The following values are all machine-learning estimates of the named functional's results, rather than calculations or measurements. Some random noise has been added.

If ML-predicted DFT (r2SCAN) is used for Al (111) on TaB (101) with Cl at a dose of 1.2e15 cm^-2 where the two meet (remark: not checked against measurements), the resulting work of separation is about 0.72 J m-2.
Evaluating the minimum segregation energy (interface minus semiconductor interior, at the most favourable site) for one H atom in an interstitial position at the interface of Ge (110) with an overlayer of Au (remark: an idealized interface) with ML-predicted DFT (r2SCAN) gives -0.88 eV.
We report the ML-predicted hybrid DFT (HSE06) binding energy (positive if they attract) (between neutral defects) for a Ba substitutional next to an interstitial Li atom in diamond cubic silicon as about 1.5 eV.
Note that the ML-predicted DFT (r2SCAN) segregation energy per dopant atom for the Er/SiGe (001) heterointerface hosting the Te_Si substitutional defect (remark: an idealized interface) is -4.7 eV.
The entry for the Pt_i defect at the interface between MoN and Si (001) (remark: an idealized interface) records the ML-predicted DFT (r2SCAN) energy of segregation (dopant at the optimal interface site minus dopant in the semiconductor) as -0.68 eV.
Density functional theory with ML-predicted hybrid DFT (HSE06) puts the sequential binding energy (energy with which the preformed neutral cluster holds one further neutral interstitial) for an interstitial O atom attached to the Te3V complex in diamond-cubic Ge (Fd-3m) at about 0.8 eV.
If ML-predicted DFT (r2SCAN) is used for an interstitial Zn atom at the interface of Cr on Ge (001) (remark: an idealized interface), the resulting dopant segregation energy is -2.5 eV.
The ML-predicted r²SCAN+rVV10 number for the work of adhesion (energy per area to part the interface into relaxed surfaces, leaving the impurity where the energy is lower) of the Mg (0001)/Ti<sub>2</sub>N (111) interface after the addition of N at an areal density of 11.7 nm^-2 (remark: this method has passed no lab check, and failed one on pairs that react) is about 1.4 J m-2.
We consider the Au-Bi pair (Au_i–Bi_O) in anatase (titanium dioxide), for which the ML-predicted hybrid DFT (HSE06) binding energy (positive if they attract) (between neutral defects) is 1.48 eV.
Turning to a defect pair of antimony at the tungsten position and aluminum at the tungsten position (Sb$_\text{W}$–Al$_\text{W}$) in 2H-tungsten diselenide, the ML-predicted hybrid DFT (HSE06) E$_{b}$ (neutral pair from neutral constituents, positive = bound) amounts to about 0.57 eV.
For Ti-terminated Ti<sub>5</sub>Si<sub>3</sub> (10-11) coated with Ti (0001), with Cl at 6.6 atoms per nm² at the boundary (remark: not checked against measurements), the film-substrate work of separation (including relaxation, with the impurity remaining on the surface where it is more stable) at the ML-predicted DFT (r2SCAN) level of theory is about 1.0 J m-2.
The interfacial work of separation (both surfaces relaxed, impurity retained by the one that binds it more strongly) for Sb (0001) on NiSi (111) with 13.2 atoms/nm² of Cr where the two meet (remark: this method has passed no lab check, and failed one on pairs that react), according to ML-predicted r²SCAN+rVV10, is 2.6 J m-2.
ML-predicted hybrid DFT (HSE06) | the Cu_i–Mn_i center in ZnO | E_b (neutral pair from neutral constituents, positive means attraction) | 0.4 eV
The table lists the ML-predicted hybrid DFT (HSE06) E<sub>bind</sub> for neutral defects (positive means attraction) for a nearest-neighbor B<sub>Ti</sub>–Br<sub>O</sub> pair in rutile TiO<sub>2</sub> as about 3.8 eV.
Method: ML-predicted DFT (r2SCAN); property: segregation energy per atom (most stable interface position minus a position inside the semiconductor); structure: the LaGe/Si (110) heterointerface hosting the Ru interstitial (remark: an idealized interface); value: -3.2 eV.
